These notes report only estimates from a machine-learned model of what the named methods would give, not calculations or measurements. Some random noise has been added.

For reference, the surrogate r2SCAN dopant segregation energy (positive if the dopant prefers the semiconductor interior to every interface site) for the TaS2/Si(001) heterointerface hosting one Ag atom in an interstitial position (remark: an idealized interface) is -2.47 eV.
When an extra Au atom between lattice sites at the interface that Si(111) forms with Y3Ge5 (AlB2 type with ordered vacancies) (remark: an idealized interface) is treated with surrogate r2SCAN, the interface segregation energy (referenced to the dopant inside the semiconductor, negative if the best interface site attracts it) is -1.3 eV.
The segregation energy (minimum dopant energy over interface sites minus its energy within the semiconductor) that surrogate r2SCAN assigns to the amorphous SiO1.22N0.52/Si(001) heterointerface hosting a single Zn atom replacing Si (remark: an idealized interface; a learned potential made the glass) is -0.58 eV.
We consider interstitial Au at the Si(111) face beneath a layer of WGe2 (remark: an idealized interface), for which the surrogate r2SCAN interfacial segregation energy (energy at the preferred interface site, taking the semiconductor interior as zero) is -2.09 eV.
Modelling the P_Si substitutional defect at the plane of contact between amorphous Zn0.7Zr0.3O1.3 and Si(001) (remark: an idealized interface; a learned potential made the glass) with surrogate r2SCAN, one finds that the segregation energy per dopant atom is -0.9 eV.
The table lists the surrogate r2SCAN bulk-to-interface transfer energy (dopant energy at the best interface site minus that in the semiconductor) for the amorphous SiO2/SiGe3(001) heterointerface hosting the S_i defect (remark: an idealized interface; a learned potential made the glass) as about -3.1 eV.
For As occupying one Ge site at the interface between Sc3Si5 and Ge(001) (remark: an idealized interface), surrogate r2SCAN gives the dopant segregation energy (positive if the dopant prefers the semiconductor interior to every interface site) as -1.1 eV.
The table lists the surrogate r2SCAN interfacial dopant segregation energy for the Gd5Si3 (relaxed from COD 1533596)/Si(111) interface with Mg at a site normally held by Si (remark: an idealized interface) as -2.76 eV.
Note on substitutional N at the boundary between SiGe(110) and a film of ErZn12 (remark: an idealized interface): segregation energy (final minus initial energy as the dopant leaves the semiconductor interior for the best interface site) with surrogate r2SCAN is -1.7 eV.
The short answer is that the surrogate r2SCAN interface segregation energy (referenced to the dopant inside the semiconductor, negative if the best interface site attracts it) for one Zn atom in place of a host Si atom located at the SiGe(001)/amorphous SiO1.22N0.52 boundary (remark: an idealized interface; a learned potential made the glass) is about -0.8 eV.
Question: For a single Ru interstitial at the buried interface of Sc5Si3-covered SiGe(001) (remark: an idealized interface), what is the interface segregation energy (lowest-energy interface site minus semiconductor bulk site) in surrogate r2SCAN? Answer: -2.5 eV.
Evaluating the interfacial segregation energy for C on a host lattice site at the interface between Yb and SiGe(110) (remark: an idealized interface) with surrogate r2SCAN gives about -0.28 eV.
We report the surrogate r2SCAN minimum segregation energy (interface minus semiconductor interior, at the most favourable site) for Al on a host lattice site placed at the Hf5Ge3 (Mn5Si3 type)-on-Si(111) interface (remark: an idealized interface) as -1.23 eV.
The segregation energy (final minus initial energy as the dopant leaves the semiconductor interior for the best interface site) that surrogate r2SCAN assigns to a substitutional Sb atom where PdAs2 (relaxed from COD 9012346) meets Si(001) (remark: an idealized interface) is -0.6 eV.
